Estimates from a network trained on simulations for materials that may not exist:

Mo₃O₂₄SSr₈Zn₄ in P2₁/m, No. 11 by ML-r2SCAN+rVV10 => ΔEf -2.55 eV/atom
junction between In₀.₁₈₇₅Ga₀.₈₁₂₅As₀.₅₆₂₅Sb₀.₄₃₇₅ and Al₀.₄₃₇₅Ga₀.₅₆₂₅As₀.₅Sb₀.₅ grown on InP(110) by ML-HSE06+SOC (remark: this method failed a lab check) => conduction-band edge of Al₀.₄₃₇₅Ga₀.₅₆₂₅As₀.₅Sb₀.₅ above that of In₀.₁₈₇₅Ga₀.₈₁₂₅As₀.₅₆₂₅Sb₀.₄₃₇₅ 0.51 eV
bilayer CsF(H₂O)₂ by ML-r2SCAN+rVV10 (remark: this method failed a lab check) => work of separation W_sep 0.534 J/m2
P-31c Ti3O(0001) on P63mc ZnS(0001)A [4H polytype] by ML-r2SCAN+rVV10 with HSE06 band edges (remark: this method failed a lab check) => n-SBH 1.27 eV